# ML estimates for materials that may not exist (not calculations)

When BiScWO6 (P-31c) is calculated with ML-HSE06, the estimated E_gap is 2.58 eV.
When C18H12Cl2N2O (P-1) is calculated with ML-HSE06, the estimated E_gap is 3.24 eV.
When ScRhCr2O6 (R3) is calculated with ML-HSE06, the estimated E_gap is 3.54 eV.
We ran ML-HSE06 on Zr3Be2Cr3Ag3S16 (Cc) and found that its estimated E_gap is 0.00 eV.
We ran ML-HSE06 on CsRbAgSi (Imm2) and found that its estimated E_gap is 0.32 eV.
When Ta2AsTe (P-6m2) is calculated with ML-HSE06, the estimated E_gap is 0.00 eV.
When Tl2Sn2S3 (I2_13) is calculated with ML-HSE06, the estimated E_gap is 1.19 eV.
We ran ML-HSE06 on C2H5AgS (R-3c) and found that its estimated E_gap is 3.61 eV.